Predictions of a model fitted to DFT for materials that may not exist

Task: estimate the ML-r2SCAN meta-GGA result for the Sc-Ag-Ga compound Sc$_{3}$AgGa (#221).
Answer: absorption cross section per particle volume (C$_{abs}$/V) for a small sphere immersed in water, 400 to 700 nm 21.1 μm²/μm³